Crystal, Functional, Remark, Ideal work of separation [J/m2]
Cu2GeSe3(010) [Cc] on a Ge3N4(10-10) [P31c] substrate, ML-r2SCAN+rVV10, this method failed a lab check, 1.49
CdP2(100) [Pna21] on a TiNiSn(100) [F-43m] substrate, ML-r2SCAN+rVV10, this method failed a lab check, 1.78
"Bi2MoO6(120) [Pca21] on a W(110) [Im-3m] substrate, coincidence cell 2", ML-r2SCAN+rVV10, this method failed a lab check, 2.46
Ni2Si(001) [Pnma] on a Ti2AlN(0001) [P63/mmc] substrate, ML-r2SCAN+rVV10, this method failed a lab check, 4.84
"SiGe(110) [F-43m] on a Li3Sb(110) [Fm-3m] substrate, coincidence cell 2", ML-r2SCAN+rVV10, this method failed a lab check, 1.36
ScSb(100) [Fm-3m] on an YSb(100) [Fm-3m] substrate, ML-r2SCAN+rVV10, this method failed a lab check, 1.14
Pnnm FeP2(010) on P42/mnm FeF2(101), ML-r2SCAN+rVV10, this method failed a lab check, 1.42
I4/mmm TiAl3(001) on Pm-3m TmAu(110), ML-r2SCAN+rVV10, this method failed a lab check, 2.68
ZnGeAs2(100) [I-42d] on a BN(110) [F-43m] substrate, ML-r2SCAN+rVV10, this method failed a lab check, 0.49
"Co2FeAl(100) [Fm-3m] on a CaF2(110) [Fm-3m] substrate, coincidence cell 2", ML-r2SCAN+rVV10, this method failed a lab check, 0.82
InGaAs2(112) [P-4m2] [zincblende (110)] on a BaS(100) [Fm-3m] substrate, ML-r2SCAN+rVV10, this method failed a lab check, 0.40
PtIn2(111) [Fm-3m] on a CuAu3(110) [Pm-3m] substrate, ML-r2SCAN+rVV10, this method failed a lab check, 2.22